amorphous Si66C34 (2.161 g/cm3)
functional: ML-r2SCAN+rVV10
remark: a learned potential made the glass
modulus of elasticity: 120 GPa

hafnium(0001)–1L-PtS2 interface
functional: ML-r2SCAN+rVV10 with HSE06 band edges
remark: this method failed a lab check
barrier height ΦBn: 1.85 eV

La2IrCs3 in Fmmm
functional: ML-r2SCAN meta-GGA
predicted band-gap energy: 0.00 eV

Sc6TiCo3Sn2Ru(111) surface in F-43m
functional: ML-r2SCAN meta-GGA
surface energy: 1.59 J m-2

Ni4B3 in contact with SiGe(110)
functional: ML-r2SCAN meta-GGA
energy per unit interface area: 0.79 J m-2

Sr2Th3Mg2Zn3 in C2/m
functional: ML-PBEsol with spin–orbit coupling
resistivity ρ at 300 K: 126 μΩ-cm

BaMg4Cu3As6O23 in P21/c
functional: ML-r2SCAN meta-GGA
predicted band-gap energy: 1.52 eV

SrMg2(PO4)2 in P-3
functional: ML-r2SCAN meta-GGA
formation energy from the elements: -2.94 eV/atom

MoNb on amorphous Al2O3
functional: ML-r2SCAN meta-GGA
remark: a learned potential made the glass; this method failed a lab check
EWF: 3.91 eV

amorphous Zr0.7Si0.3O1.71N0.19 on GaAs
functional: ML-r2SCAN with hybrid band edges
remark: a learned potential made the glass; this method failed a lab check
Ec(insulator) - Ec(semiconductor): 1.76 eV

SrCd2SiB6Te2O18(101) surface in Ibam
functional: ML-r2SCAN meta-GGA
surface energy: 0.67 J m-2

V3B2 in contact with indium arsenide (100)
functional: ML-r2SCAN with HSE06 band edges
remark: this method failed a lab check
barrier height ΦBn: -0.36 eV

cubic sodium selenide (111)/cubic silicon(111)
functional: ML-r2SCAN+rVV10
remark: this method failed a lab check
ideal work of separation: 0.77 J m-2

amorphous In9Te36Se55
functional: ML-r2SCAN with HSE06's shift
remark: a learned potential made the glass; this method failed a lab check
predicted E_Tauc: 0.84 eV

Y4Ge3O12 in C2/m, temperature: 300
functional: ML-r2SCAN meta-GGA
κL (avg., isotopically pure, 300 K, r2SCAN-BTE): 6.6 W/mK

calcium thiocyanate (Ca(SCN)2) in C2/c, europium on the calcium site
functional: ML-r2SCAN with HSE06 band edges
remark: further charges may be stable
(0/+1) level relative to the valence band maximum: 1.17 eV

amorphous 66TiO2·34SiO2
functional: ML-r2SCAN meta-GGA
remark: a learned potential made the glass
static relative permittivity εr: 14.0

germanium/InxAl1−xAs (x = 0.5) on a (110) Si substrate
functional: ML-HSE06 with spin–orbit coupling
remark: this method failed a lab check
Ec(second layer) - Ec(first layer): -0.13 eV

Cl in Al at 650 K
functional: ML-r2SCAN meta-GGA
ΔG_seg (bulk → GB): -1.41 eV

TaNi5Be2 in P4/nmm
functional: ML-r2SCAN meta-GGA
formation energy from the elements: -0.33 eV/atom

Th2Au3Zr in Pmm2
functional: ML-r2SCAN meta-GGA
compression modulus: 112 GPa

4H-SiC/a-Sn0.8Er0.2O1.63N0.18 interface
functional: ML-r2SCAN with hybrid band edges
remark: a learned potential made the glass; this method failed a lab check; 4f levels left out
Ec(insulator) - Ec(semiconductor): -1.69 eV

cubic HfIr3(110) contact to trigonal SrZn2P2(0001)
functional: ML-r2SCAN+rVV10 with HSE06 band edges
remark: this method failed a lab check
barrier height ΦBn: 0.63 eV

bilayer LaOI
functional: ML-r2SCAN+rVV10
remark: this method failed a lab check
W_sep: 0.257 J m-2